crystal; symmetry; case; theory; surface energy [J m⁻²]
(111) SnAg₃Ca₂ surface; Fmmm; -; ML-DFT-r2SCAN; 0.7
Fr2LiRh3F12; R-3m; (01-12) surface; ML-DFT-r2SCAN; 0.5
NbTi3N; P4/mmm; (103) surface; ML-DFT-r2SCAN; 2.3
(0001) Ag₁₅Ga₉Sc₂ surface; P321; -; ML-DFT-r2SCAN; 0.8
(100) Ga₂La₅ surface; C2/c; -; ML-DFT-r2SCAN; 0.8
(021) Ga₄InAgSe₈ surface; C2; -; ML-DFT-r2SCAN; 0.4
(101̄1) Na₃SF surface; R3; -; ML-DFT-r2SCAN; 0.4
(114) TlGdP₂O₈ surface; I4̄m2; -; ML-DFT-r2SCAN; 0.8
(010) SnMgCu₂Te₃S surface; Cm; -; ML-r2SCAN+rVV10; 0.6
KRuH2Br8; C2/m; (101) surface; ML-r2SCAN+rVV10; 0.2
(110) Zr₈Al₆As₆Ru₉ surface; Pc; -; ML-DFT-PBEsol; 1.9
(101) Rh₂LaGe₂ surface; I4/mmm; -; ML-DFT-r2SCAN; 1.5